A fitted model's guesses for possibly hypothetical materials (not first-principles results):

Ca4SiP4 (#26) by ML-DFT (r2SCAN) → average linear thermal expansion coefficient at 300 K 12.3 ppm/K
Ti7SnSbO16 (#65) by ML-r²SCAN, quasi-harmonic to first order → mean linear thermal expansion coefficient at 300 K from r2SCAN 8.3 ppm/K
Hf3Zr2Si4 (P41212) by ML-r²SCAN, quasi-harmonic to first order → mean linear thermal expansion coefficient at 300 K from r2SCAN 7.4 ppm/K
YPd2Ge2 (#139) by ML-DFT (r2SCAN) → average linear thermal expansion coefficient at 300 K 12.9 ppm/K